Estimated by a model fitted to DFT

corundum (alumina), Sr-on-Al substitution complexed with a Lu-on-Al substitution by ML-hybrid DFT (HSE06) → binding energy Eb (Lu_Al[0] + Sr_Al[0] ⇌ (Lu_Al–Sr_Al)[0], isolated defects minus complex) 0.31 eV
monoclinic hafnium oxide, Sn-on-Hf substitution complexed with a N-on-O substitution by ML-estimated hybrid DFT (HSE06) → binding energy Eb (N_O[+4] + Sn_Hf[0] ⇌ (N_O–Sn_Hf)[+4], isolated defects minus complex) 0.36 eV
4H-SiC in P63mc, Ge on Si's site next to Sb on C's site by estimated hybrid DFT (HSE06) → binding energy Eb (neutral defects, isolated defects minus complex) -0.14 eV
bixbyite indium oxide, O vacancy complexed with a Be-on-In substitution by ML-predicted hybrid DFT (HSE06) → binding energy Eb (Be_In[−1] + V_O[+2] ⇌ (Be_In–V_O)[+1], isolated defects minus complex) 1.74 eV
monoclinic zirconia in No. 14, Ni in an interstitial position complexed with a W-on-Zr substitution by ML-hybrid DFT (HSE06) → binding energy Eb (W_Zr[−1] + Ni_i[−1] ⇌ (W_Zr–Ni_i)[−2], isolated defects minus complex) 0.75 eV
AlN (aluminum nitride), Cd-on-Al substitution complexed with a Ba-on-Al substitution by surrogate hybrid DFT (HSE06) → binding energy Eb (Ba_Al[+1] + Cd_Al[−1] ⇌ (Ba_Al–Cd_Al)[0], isolated defects minus complex) 0.72 eV
wurtzite GaN in P63mc, interstitial Be next to interstitial O by ML-estimated hybrid DFT (HSE06) → binding energy Eb (Be_i[+2] + O_i[−2] ⇌ (Be_i–O_i)[0], isolated defects minus complex) 2.81 eV
2H-tungsten diselenide in No. 194, W vacancy complexed with a Mg-on-W substitution by ML-predicted hybrid DFT (HSE06) → binding energy Eb (Mg_W[0] + V_W[0] ⇌ (Mg_W–V_W)[0], isolated defects minus complex) 1.98 eV